Surrogate-model predictions

Q: What does estimated HSE06 give for the F_i-Fe_i complex in C [Fd-3m] (remark: shallow levels aren't counted)?
A: The 0/-1 charge-state transition energy above the VBM is 4.8 eV.

Task: estimate the ML-HSE06 result for a complex of a Ga_Y substitution and interstitial yttrium in cubic Y2O3 (remark: shallow levels aren't counted).
Answer: +1/0 charge-state transition energy above the VBM 4.94 eV

Task: estimate the ML-HSE06 result for a complex of a Zn_Ga substitution and a F atom at an interstitial site in zinc-blende GaSb (remark: shallow levels aren't counted).
Answer: 0/-2 charge-state transition energy above the VBM 0.36 eV

Task: estimate the estimated HSE06 result for Hf at a site normally held by La as a nearest neighbour of Ga substituting for La in rhombohedral LaAlO3 (remark: shallow levels aren't counted).
Answer: ε(-1/-2) referenced to the valence band edge 5.03 eV

Task: estimate the ML-HSE06 result for the nearest-neighbour pair of one C atom in place of a host Te atom and an interstitial H atom in ZnTe [F-43m] (remark: shallow levels aren't counted).
Answer: ε(+1/-1) − E_V 0.04 eV

Q: What does ML-predicted HSE06 give for a nearest-neighbor pair of a Sr atom occupying a W site and Na substituting for W in 2H-WS2 (remark: shallow levels aren't counted)?
A: The -2/-3 charge-state transition energy above the VBM is 1.2 eV.

Q: What does ML-predicted HSE06 give for Sn occupying one La site and Fe substituting for La on neighbouring sites in hexagonal La2O3 (remark: shallow levels aren't counted)?
A: The energy of the -2/-4 transition above the valence band top is 4.78 eV.

Task: estimate the ML-estimated HSE06 result for a V_Hf vacancy paired with a Mn_i interstitial in HfZrO4 [Pc] (an ordered alloy) (remark: shallow levels aren't counted).
Answer: (+3/+2) level measured from the valence band maximum 1.27 eV

Q: What does ML-predicted HSE06 give for the first-neighbour pair formed by substitutional Re on the Zr site and the F_O substitutional defect in monoclinic ZrO2 (remark: shallow levels aren't counted)?
A: The transition level for -1/-2 relative to the VBM is 5.21 eV.

Task: estimate the estimated HSE06 result for a complex of a F atom occupying a N site and substitutional S on the N sublattice in cubic BN (remark: shallow levels aren't counted).
Answer: transition level above valence band (+2/+1) 2.75 eV

Task: estimate the estimated HSE06 result for Se on Si's site next to interstitial Co in silicon (remark: shallow levels aren't counted).
Answer: location of ε(+1/0) above the valence band edge 1.02 eV

Q: What does ML-estimated HSE06 give for Sn on Al's site next to interstitial Cr in wurtzite AlN (remark: shallow levels aren't counted)?
A: The +2/+1 ionization level above the VBM is 2.97 eV.

Task: estimate the surrogate HSE06 result for the B_Mo-Te_S pair in 2H-MoS2 [P63/mmc] (remark: shallow levels aren't counted).
Answer: transition level above valence band (0/-1) 0.37 eV

Task: estimate the ML-predicted HSE06 result for the Ag_Si-Sc_Si complex in 4H-SiC (remark: shallow levels aren't counted).
Answer: ε(0/-1) − E_V 0.68 eV

Task: estimate the ML-predicted HSE06 result for N on the Si site next to the Si vacancy in SiGe, ordered as zinc blende (the real alloy is random) (remark: shallow levels aren't counted).
Answer: +1/0 thermodynamic level (from VBM) 0.08 eV

Q: What does ML-estimated HSE06 give for a single Mg atom replacing Ga as a nearest neighbour of F substituting for As in ZB GaAs (remark: shallow levels aren't counted)?
A: The energy of the +1/0 transition above the valence band top is 0.95 eV.

Task: estimate the ML-predicted HSE06 result for La on Hf's site next to interstitial O in HfO2 [Pca21] (remark: shallow levels aren't counted).
Answer: +2/+1 ionization level above the VBM 0.61 eV

Q: What does ML-predicted HSE06 give for the first-neighbour pair formed by Cu substituting for Ti and the Lu-on-Ti substitution in rutile TiO2 (remark: shallow levels aren't counted)?
A: The energy of the -2/-3 transition above the valence band top is 1.36 eV.

Task: estimate the ML-estimated HSE06 result for the F_O-Ni_i complex in B1 MgO (remark: shallow levels aren't counted).
Answer: +3/+2 thermodynamic level (from VBM) 1.68 eV

Task: estimate the estimated HSE06 result for Cl substituting for O beside a B atom occupying an Al site in θ-Al2O3 (remark: shallow levels aren't counted).
Answer: thermodynamic +1/-1 level above the valence band 6.09 eV

Task: estimate the ML-HSE06 result for Cl at an interstitial site and one In atom in place of a host Ga atom side by side in 3C-GaP (remark: shallow levels aren't counted).
Answer: ε(0/-1) − E_V 1.1 eV

Task: estimate the ML-predicted HSE06 result for a nearest-neighbor pair of an extra, interstitial Li atom and a F_O substitution in alpha-quartz SiO2 [P3221] (remark: shallow levels aren't counted).
Answer: E(0/-2) − E_VBM 7.66 eV

Q: What does surrogate HSE06 give for indium substituting for gallium next to lithium replacing a gallium atom in β-Ga2O3 (remark: shallow levels aren't counted)?
A: The -1/-2 ionization level above the VBM is 1.63 eV.

Q: What does estimated HSE06 give for Zn on Ge's site next to Zr on Ge's site in germanium (remark: shallow levels aren't counted)?
A: The thermodynamic -1/-2 level above the valence band is 0.31 eV.

Q: What does surrogate HSE06 give for scandium at a gallium site beside niobium on the zinc site in InGaZnO4 [P2/m] (an ordered alloy) (remark: shallow levels aren't counted)?
A: The E(+2/+1) − E_VBM is 2.6 eV.

Task: estimate the ML-HSE06 result for Cl occupying one F site directly beside B at a site normally held by Ca in fluorite CaF2 (remark: shallow levels aren't counted).
Answer: ε(-2/-3) − E_V 9.4 eV

Q: What does ML-HSE06 give for B on Ga's site next to interstitial Cu in wurtzite GaN (remark: shallow levels aren't counted)?
A: The transition level above valence band (+1/-1) is 2.97 eV.

Q: What does ML-predicted HSE06 give for the V_W defect and a single Sr atom replacing W side by side in 2H-WSe2 (remark: shallow levels aren't counted)?
A: The transition level for -1/-2 relative to the VBM is 0.96 eV.

Task: estimate the surrogate HSE06 result for a F atom occupying an O site next to P on the Cu site in cuprite Cu2O (remark: shallow levels aren't counted).
Answer: location of ε(+1/0) above the valence band edge 1.32 eV

Task: estimate the ML-estimated HSE06 result for an Ag atom occupying a Ti site next to N at an O site in tetragonal SrTiO3 [I4/mcm] (remark: shallow levels aren't counted).
Answer: ε(0/-1) referenced to the valence band edge 1.77 eV